Machine-learning estimates, not calculations

According to ML-predicted r²SCAN+rVV10, Pm-3m LaCd(110) on F-43m ZnTe(110) (remark: this method failed a lab check: work of separation) has a work of separation of 1.23 J m⁻².
According to ML-predicted r²SCAN+rVV10, Pnma LaFeO3(100) on F-43m AlAs(100) has a work of separation of 1.18 J m⁻².
At the ML-predicted r²SCAN+rVV10 level, Fm-3m HoTe(100) deposited on R-3c Ti$_{2}$O$_{3}$(0001) shows a work of separation of 1.6 J m⁻².
According to ML-predicted r²SCAN+rVV10, Cmc2$_{1}$ Ca$_{3}$Ti$_{2}$O$_{7}$(100) deposited on I4/mmm Ba$_{4}$Sb$_{2}$O(001) has a work of separation of 0.68 J m⁻².